crystal; symmetry; functional; result
monoclinic Rb₂Li₃Ta₅O₁₅ (rubidium lithium tantalum oxide); No. 14; ML-r²SCAN+rVV10, quasi-harmonic to first order; r2SCAN-calculated average linear thermal expansivity at room temperature 10.1 ppm/°C
Ag3Sc2Ge3As6; I-43m; ML-DFT-r2SCAN; mean linear CTE at room temperature 12.8 ppm/°C
rhombohedral FNdO; No. 166; ML-r²SCAN, quasi-harmonic to first order; r2SCAN-calculated average linear thermal expansivity at room temperature 11.3 ppm/°C
MgPd2P; Cmcm; ML-r²SCAN, quasi-harmonic to first order; r2SCAN-calculated average linear thermal expansivity at room temperature 15.5 ppm/°C
monoclinic Sr₆NiRu₂O₁₂ (strontium nickel ruthenium oxide); No. 12; ML-DFT-r2SCAN; mean linear CTE at room temperature 10.1 ppm/°C
Rh3Tl2S2; R-3m; ML-r²SCAN+rVV10, quasi-harmonic to first order; r2SCAN-calculated average linear thermal expansivity at room temperature 14.9 ppm/°C
cubic C₃CuGeLi₂; No. 216; ML-r²SCAN, quasi-harmonic to first order; r2SCAN-calculated average linear thermal expansivity at room temperature 16.3 ppm/°C
trigonal intermetallic BaFe₂BiPd₁₂; No. 156; ML-r²SCAN, quasi-harmonic to first order; r2SCAN-calculated average linear thermal expansivity at room temperature 13.8 ppm/°C
Al13Mo3Au2; F-43m; ML-DFT-r2SCAN; mean linear CTE at room temperature 9.6 ppm/°C
orthorhombic TaFe₂B (tantalum iron boride); No. 63; ML-r²SCAN, quasi-harmonic to first order; r2SCAN-calculated average linear thermal expansivity at room temperature 6.7 ppm/°C
orthorhombic ZnAl₂O₄ (zinc aluminum oxide); No. 62; ML-r²SCAN, quasi-harmonic to first order; r2SCAN-calculated average linear thermal expansivity at room temperature 7.0 ppm/°C
rhombohedral YCo₁₂Te₆ (yttrium cobalt telluride); No. 166; ML-DFT-r2SCAN; mean linear CTE at room temperature 15.6 ppm/°C
orthorhombic B₈SSe₃Te₈; No. 44; ML-r²SCAN+rVV10, quasi-harmonic to first order; r2SCAN-calculated average linear thermal expansivity at room temperature 7.3 ppm/°C
Li6ZnO4; Cmc21; ML-r²SCAN, quasi-harmonic to first order; r2SCAN-calculated average linear thermal expansivity at room temperature 17.5 ppm/°C
orthorhombic intermetallic MgZn; No. 63; ML-DFT-r2SCAN; mean linear CTE at room temperature 21.5 ppm/°C
orthorhombic TiCuAs₂ (titanium copper arsenide); No. 62; ML-r²SCAN, quasi-harmonic to first order; r2SCAN-calculated average linear thermal expansivity at room temperature 13.8 ppm/°C
trigonal Ca₄CdS₅ (calcium cadmium sulfide); No. 156; ML-r²SCAN, quasi-harmonic to first order; r2SCAN-calculated average linear thermal expansivity at room temperature 6.2 ppm/°C
CrCo6Mg5; Cmmm; ML-r²SCAN, quasi-harmonic to first order; r2SCAN-calculated average linear thermal expansivity at room temperature 14.7 ppm/°C
hexagonal LiV₃B₈ (lithium vanadium boride); No. 191; ML-DFT-r2SCAN; mean linear CTE at room temperature 6.8 ppm/°C
orthorhombic Gd₂Ni₂O₅ (gadolinium nickel oxide); No. 62; ML-r²SCAN+U; mean linear CTE at room temperature 7.7 ppm/°C
Gd2Pt2O7; Fd-3m; ML-r²SCAN, quasi-harmonic to first order; r2SCAN-calculated average linear thermal expansivity at room temperature 6.2 ppm/°C
trigonal Y₂N (yttrium nitride); No. 162; ML-r²SCAN, quasi-harmonic to first order; r2SCAN-calculated average linear thermal expansivity at room temperature 7.8 ppm/°C
trigonal CCuNiO₆Ru; No. 156; ML-DFT-r2SCAN; mean linear CTE at room temperature 7.9 ppm/°C
tetragonal AlBiO₆PbTi; No. 84; ML-DFT-r2SCAN; mean linear CTE at room temperature 6.6 ppm/°C